# Properties predicted by machine learning for real and hypothetical materials (not simulated directly)

Ir₂OSCl₂ (Cm) | ML-r2SCAN | r2SCAN gap without the coupling: 1.01 eV
Ce₂N₂S (P3̄m1) | ML-r2SCAN | r2SCAN gap without the coupling: 1.16 eV
Cs₂PtTe₂ (Cmmm) | ML-r2SCAN | r2SCAN gap without the coupling: 1.02 eV
Rb₂BaBr₄ (C2/m) | ML-r2SCAN | r2SCAN gap without the coupling: 4.70 eV
C₁₉H₁₉NO (Cc) | ML-r2SCAN | r2SCAN gap without the coupling: 3.44 eV
Ge17H8F3N5 (P-1) | ML-r2SCAN | r2SCAN gap without the coupling: 1.34 eV
Sr₅Si₂Ge₃Sb₄P₆ (I4/m) | ML-r2SCAN | r2SCAN gap without the coupling: 0.81 eV
CuAuS (Cmme) | ML-r2SCAN | r2SCAN gap without the coupling: 0.95 eV
KRbAgAs (P21/m) | ML-r2SCAN | r2SCAN gap without the coupling: 1.41 eV
NaNpO₄ (P2₁/c) | ML-r2SCAN | r2SCAN gap without the coupling: 1.44 eV
Cd₂Au₂S₃ (F222) | ML-r2SCAN | r2SCAN gap without the coupling: 1.63 eV
Rb₂Hg(ZrO₃)₂ (C2/m) | ML-r2SCAN | r2SCAN gap without the coupling: 2.86 eV
C6H3N3O9 (P21) | ML-r2SCAN | r2SCAN gap without the coupling: 2.24 eV
Cs₂HfBr₆ (Fm3̄m) | ML-r2SCAN | r2SCAN gap without the coupling: 3.66 eV
LuBi₃O₆ (P2/c) | ML-r2SCAN | r2SCAN gap without the coupling: 2.40 eV
SrHfAg₂F₈ (Pmmm) | ML-r2SCAN | r2SCAN gap without the coupling: 2.87 eV
Cs₂Y₂SnTe₆ (Cmce) | ML-r2SCAN | r2SCAN gap without the coupling: 0.44 eV
Cs₁₈Si₁₄Ru₂W₃ (Pnnm) | ML-r2SCAN | r2SCAN gap without the coupling: 0.80 eV
K₂NaRhBr₆ (P3̄m1) | ML-r2SCAN | r2SCAN gap without the coupling: 1.68 eV
Rb₂SiW₃O₁₂ (P2₁) | ML-r2SCAN | r2SCAN gap without the coupling: 3.24 eV
La₂NiPdO₆ (R3̄) | ML-r2SCAN | r2SCAN gap without the coupling: 1.42 eV
Fr₃PtH₅ (P4/mbm) | ML-r2SCAN | r2SCAN gap without the coupling: 2.54 eV
Cs4MnSb2Cl12 (R-3m) | ML-r2SCAN | r2SCAN gap without the coupling: 2.76 eV
Rb₇BaNbHgBi₂ (C2/c) | ML-r2SCAN | r2SCAN gap without the coupling: 0.45 eV